Surrogate-model predictions

With ML-predicted r2SCAN+rVV10, we obtain for cubic LuIr2(111) on tetragonal V5Si3(101) a work of separation of 5 J/m².
With ML-predicted r2SCAN+rVV10, we obtain for orthorhombic NiSi(111) on tetragonal AgGaTe2(110) (remark: this method failed a lab check: work of separation) a work of separation of 1.5 J/m².
With ML-predicted r2SCAN+rVV10, we obtain for P63/mmc InSe(0001) on Fm-3m TbN(100) a work of separation of 0.4 J/m².
Calculations on cubic LaRu2(111) on tetragonal CoPt(001) with ML-predicted r2SCAN+rVV10 yield a work of separation of 3.4 J/m².
With ML-predicted r2SCAN+rVV10, we obtain for orthorhombic TaB(111) on monoclinic Y2Si2O7(010) (remark: this method failed a lab check: work of separation) a work of separation of 1.7 J/m².
With ML-predicted r2SCAN+rVV10, we obtain for hexagonal Nb3Se4(10-10) on rhombohedral GeTe(11-20) (remark: this method failed a lab check: work of separation) a work of separation of 1 J/m².
Calculations on cubic TiTc(110) on tetragonal FePt(001) with ML-predicted r2SCAN+rVV10 yield a work of separation of 5.1 J/m².
With ML-predicted r2SCAN+rVV10, we obtain for hexagonal Zr5Si3(10-10) on hexagonal PdTe(10-10) a work of separation of 2.7 J/m².
Calculations on Tl(0001) on SiO2(110) (rutile structure) with ML-predicted r2SCAN+rVV10 (remark: this method failed a lab check: a work of adhesion's change between two substrates) yield a work of separation of 0.6 J/m².
Calculations on cubic LaS(100) on hexagonal Tc(0001) with ML-predicted r2SCAN+rVV10 yield a work of separation of 2.1 J/m².
With ML-predicted r2SCAN+rVV10, we obtain for cubic Co2MnSn(100) on cubic TaN(100) a work of separation of 4.1 J/m².
With ML-predicted r2SCAN+rVV10, we obtain for Fm-3m Pt(110) on Pnma TiB(001) a work of separation of 5.7 J/m².
With ML-predicted r2SCAN+rVV10, we obtain for cubic TmAu(111) on orthorhombic Ga(001) a work of separation of 2.3 J/m².
With ML-predicted r2SCAN+rVV10, we obtain for cubic TiRe(100) on tetragonal TiSb2(101) a work of separation of 3.9 J/m².
With ML-predicted r2SCAN+rVV10, we obtain for orthorhombic RuB2(110) on cubic Mo3Si(110) a work of separation of 4.8 J/m².
With ML-predicted r2SCAN+rVV10, we obtain for I4/mmm ZrAl3(001) on Pm-3m VIr3(100) a work of separation of 6.5 J/m².
With ML-predicted r2SCAN+rVV10, we obtain for Na(110) on Pt-ended PtCoO2(0001) (delafossite structure) (remark: this method has passed no lab check, and failed one on pairs that react) a work of separation of 2.3 J/m².
With ML-predicted r2SCAN+rVV10, we obtain for Cmcm NbB(111) on Fm-3m TaN(100) a work of separation of 3.4 J/m².
Calculations on cubic BP(110) on cubic Th3Sb4(110) with ML-predicted r2SCAN+rVV10 yield a work of separation of 1.5 J/m².
With ML-predicted r2SCAN+rVV10, we obtain for I4/mmm NbPd3(001) on P-3m1 La2O2Se(01-11) (remark: this method failed a lab check: work of separation) a work of separation of 2.1 J/m².
With ML-predicted r2SCAN+rVV10, we obtain for orthorhombic PtGe(101) on cubic Pd(100) a work of separation of 3.5 J/m².
Calculations on cubic Co2MnSn(100) on orthorhombic Ba3P4(100) with ML-predicted r2SCAN+rVV10 (remark: this method failed a lab check: work of separation) yield a work of separation of 2.5 J/m².
Calculations on orthorhombic VB(010) on monoclinic HgCdO2(100) with ML-predicted r2SCAN+rVV10 (remark: this method failed a lab check: work of separation) yield a work of separation of 3.2 J/m².
Calculations on cubic Na2Se(110) on orthorhombic Sb2Se3(100) with ML-predicted r2SCAN+rVV10 yield a work of separation of 0.3 J/m².